Approximate values from a learned model for known or invented materials:

Within ML-DFT (r2SCAN), ReBa on amorphous Al2O3 (remark: a learned potential made the glass) is found to have a unrelaxed work of separation of 1.96 J/m². Within ML-r²SCAN+rVV10, CaRuSiSe<sub>5</sub> (P1) is found to have a formation energy of -0.86 eV per atom. SrCaIn2NiO6 (P-3) was studied in ML-r²SCAN and HSE06, where its static dielectric constant equals 13.1. Mg substituting for In (Mg<sub>In</sub>) in InSbS<sub>3</sub> (Pnma) (under the most favorable growth conditions for the defect) was studied in ML-r²SCAN+rVV10 with HSE06 band edges (remark: further charges may be stable), where its formation energy with Fermi level in mid gap equals 0.39 eV. LiNbSnRuO<sub>7</sub> (Pnma) was studied in ML-hybrid DFT (HSE06), where its predicted band gap equals 1.91 eV. Within ML-r²SCAN+rVV10, iridium tetrafluoride (P2<sub>1</sub>/c) is found to have a predicted band gap of 0.43 eV. Within ML-r²SCAN+rVV10 with HSE06 band edges, tetragonal YSi<sub>2</sub>(001) on tetragonal AgIn<sub>5</sub>Se<sub>8</sub>(001) (remark: this method failed a lab check) is found to have an electron barrier of -0.01 eV. Within ML-r²SCAN+rVV10 with HSE06 band edges, TaN(11-20) [P-62m] on tetragonal BaMoO<sub>4</sub>(001) (remark: this method failed a lab check) is found to have an electron barrier of 2.17 eV. amorphous Sb11Se89 was studied in ML-r²SCAN+rVV10 (remark: a learned potential made the glass), where its Young's modulus equals 13.3 GPa. the Si(110)/PtZn interface was studied in ML-r²SCAN with HSE06 band edges (remark: this method failed a lab check), where its electron barrier equals 0.62 eV. Within ML-r²SCAN+rVV10, I4/mcm Cr5B3(112) on Fm-3m PbTe(110) (remark: this method failed a lab check) is found to have a work of separation of 2.36 J/m². Fe<sub>6</sub>GeGa (P4/mmm) was studied in ML-DFT (PBEsol), where its phonon-limited resistivity at 300 K equals 19.5 μΩ cm. Within ML-DFT (r2SCAN), HfSi3 (I4/mmm) is found to have a shear modulus of 90 GPa. Within ML-r²SCANh, RbTlO<sub>2</sub> (P6<sub>3</sub>/mmc) is found to have an electronic permittivity of 4.39. the GaSb/InP<sub>0.625</sub>As<sub>0.375</sub> heterojunction on a (001) InP substrate was studied in ML-HSE06 with spin–orbit coupling (remark: this method failed a lab check), where its electron barrier from the first layer into the second equals -0.73 eV. Within ML-DFT (r2SCAN), La<sub>3</sub>AlAg<sub>2</sub> (Cmmm) is found to have a formation energy of -0.29 eV per atom. Within ML-hybrid DFT (HSE06), Fe substituting for Mg (Fe<sub>Mg</sub>) in Mg<sub>2</sub>Tc<sub>3</sub>O<sub>8</sub> (P6<sub>3</sub>mc) (remark: further charges may be stable) is found to have a transition level above valence band (+1/0) of 1.58 eV. Within ML-DFT (r2SCAN), Li<sub>7</sub>BiSe<sub>2</sub> (Immm) is found to have a bulk modulus of 31.2 GPa. Within an ML model of a dielectric-dependent hybrid with spin–orbit coupling, the β-AlGa<sub>0.75</sub>In<sub>0.25</sub>O<sub>3</sub>/β-Ga<sub>1.75</sub>In<sub>0.25</sub>O<sub>3</sub> heterojunction on a (−201) β-Ga<sub>2</sub>O<sub>3</sub> substrate (remark: this method failed a lab check) is found to have a hole barrier from the first layer into the second of -0.21 eV. Within ML-r²SCANh, PbTlS2 (Pmc21) is found to have a predicted band gap of 1.02 eV. Sr<sub>2</sub>Si<sub>6</sub>IrPt (P4/mmm) was studied in ML-DFT (r2SCAN), where its predicted band gap equals 0.00 eV. Within ML-DFT (r2SCAN), the Ge(111)/VPd<sub>3</sub> interface is found to have an interface energy of -0.21 J/m². YGa<sub>3</sub>N<sub>4</sub> (P3m1) was studied in ML-DFT (r2SCAN), where its formation energy equals -0.82 eV per atom. MnCu2Al on N-terminated diamond(111) was studied in ML-DFT (r2SCAN), where its interface energy equals 4.80 J/m². the 4H-SiC(000-1)/NiSb interface was studied in ML-r²SCAN with HSE06 band edges (remark: this method failed a lab check), where its electron barrier equals 1.52 eV. the Mo<sub>2</sub>RuB<sub>2</sub> (1 1 0) surface (Pnnm) was studied in ML-RPBE, where its adsorption energy of H by RPBE equals -0.65 eV. Within ML-DFT (r2SCAN), the InGaAs<sub>2</sub>(001)/Pt<sub>5</sub>Ga<sub>3</sub> interface is found to have an interface energy of 0.64 J/m². Within ML-DFT (r2SCAN), the (221) surface of Ti3CdW9N7 (Pm-3m) is found to have a surface energy of 2.36 J/m². Li<sub>7</sub>La<sub>4</sub>Ga<sub>28</sub>Co<sub>22</sub>Cu<sub>3</sub> (Im-3m) was studied in ML-DFT (r2SCAN), where its bulk modulus equals 103 GPa. Within ML-r²SCAN+rVV10 with HSE06 band edges, the Ag(110)–monolayer MoSi<sub>2</sub>N<sub>4</sub> interface (remark: this method failed a lab check) is found to have an electron barrier of 0.03 eV. the AgSe<sub>3</sub> (1 0 0) surface (Im-3m) was studied in ML-DFT (r2SCAN), where its work function equals 5.05 eV. Within ML-DFT (r2SCAN), Ti13Se8 (C2/m) is found to have a formation energy of -0.99 eV per atom.